ML estimates for known or invented materials:

Calculations on Zr3Ni2Cd3 (P-62m) with ML-DFT-r2SCAN yield a Drude plasma energy ħΩ_p of 3.25 eV.

With ML-DFT-r2SCAN, we obtain for monoclinic Pt5IrMg6 (P2/m) a Drude plasma energy ħΩ_p of 5.98 eV.

Calculations on tetragonal Ga3Ni5Ba (P4/mmm) with ML-DFT-r2SCAN yield a Drude plasma energy ħΩ_p of 3.43 eV.

With ML-DFT-r2SCAN, we obtain for Ti2Ga2Y (P4/m) a Drude plasma energy ħΩ_p of 1.98 eV.

With ML-DFT-r2SCAN, we obtain for monoclinic Pt2PdBi3Ni6Zr2 (C2/m) a Drude plasma energy ħΩ_p of 2.88 eV.

Calculations on Al4Cr4NiIr5Rh7 (P4/mmm) with ML-DFT-r2SCAN yield a Drude plasma energy ħΩ_p of 3.45 eV.

Calculations on IrAg5 (Pmma) with ML-DFT-r2SCAN yield a Drude plasma energy ħΩ_p of 5.10 eV.

Calculations on monoclinic GaCu2Sr2 (C2/c) with ML-DFT-r2SCAN yield a Drude plasma energy ħΩ_p of 2.94 eV.

With ML-DFT-r2SCAN, we obtain for orthorhombic Ga2InMg5 (Imm2) a Drude plasma energy ħΩ_p of 6.31 eV.

Calculations on tetragonal Tl2NaKTe4 (P4/mcc) with ML-r²SCAN+rVV10 yield a Drude plasma energy ħΩ_p of 1.49 eV.

Calculations on trigonal Au5Sb7 (P-3m1) with ML-DFT-r2SCAN yield a Drude plasma energy ħΩ_p of 5.95 eV.

With ML-DFT-r2SCAN, we obtain for cubic Cd13La (Fm-3c) a Drude plasma energy ħΩ_p of 3.33 eV.

With ML-r²SCAN+rVV10, we obtain for tetragonal SrSb2Pd2Au2 (I41/amd) a Drude plasma energy ħΩ_p of 4.14 eV.

With ML-DFT-r2SCAN, we obtain for monoclinic GaAgMg4 (C2/m) a Drude plasma energy ħΩ_p of 6.88 eV.

With ML-DFT-r2SCAN, we obtain for Ti2NbGa2 (P4/mbm) a Drude plasma energy ħΩ_p of 3.02 eV.

Calculations on trigonal AuPd5H2 (P-3m1) with ML-DFT-r2SCAN yield a Drude plasma energy ħΩ_p of 5.33 eV.